Approximate values: calculated results with some random noise added.

Property: migration barrier in the (0 0 1) plane; system: Pt_i migration in AlN (#186, wurtzite, charge state 0); approximate HSE value: about 1.15 eV.
The entry for In_i migration in SiC (#186, 4H, charge state +1) records the approximate r²SCAN migration barrier in the (0 0 1) plane as 3.1 eV.
For the migration energy along [0 0 1] of S_i migration in GeO2 (#136, rutile, charge state 0), approximate r²SCAN yields 1.63 eV.
Our approximate HSE estimate of the E_m (3D) for Na_i migration in LiTaO3 (#161, rhombohedral, charge state +1) is 2.5 eV.
In the approximate r²SCAN description of Al_i migration in BN (#194, hexagonal, charge state +1), the migration barrier in the (0 0 1) plane is 0.61 eV.
Approximate r²SCAN | Ti migration by the interstitial mechanism in SnO2 (P42/mnm, rutile, charge +3, unpaired electrons: 1) (remark: At the lowest form or the saddle a carrier is only weakly bound, and spreads over much of the supercell) | migration energy along [0 0 1] | about 0.98 eV
Entry for C migration by the interstitial mechanism in MoS2 (P63/mmc, bulk 2H, charge 0): approximate r²SCAN migration barrier in the (0 0 1) plane = about 2.10 eV.
According to approximate HSE, the migration barrier in the (0 0 1) plane for Ge_i migration in MoS2 (#194, bulk 2H, charge state 0) (remark: r2SCAN's barrier changed by -0.16 eV from the smaller supercell to the larger, so it may not be converged in the cell's size) equals 0.65 eV.
Evaluating the migration barrier in the (0 0 1) plane for Mo_i migration in InGaAs2 (#115, ordered zinc-blende, charge state +2, unpaired electrons: 2) (remark: The search reached its limit of time before it had tried every likely hop, so a lower path is likelier than usual; If the spin changes on the way, to 4 unpaired electrons, the barrier in r2SCAN could be as low as 0.62 eV; If the spin changes on the way, to 4 unpaired electrons, the barrier in HSE06 could be as low as 0.62 eV) with approximate r²SCAN gives 0.64 eV.
If you need the E_m (3D) for In_i migration in Cu2O (#224, cuprite, charge state +1), approximate HSE gives 0.2 eV.
Approximate r²SCAN puts the E_m (3D) for Cu_i migration in SiC (#216, 3C, charge state +1) at about 1.37 eV.
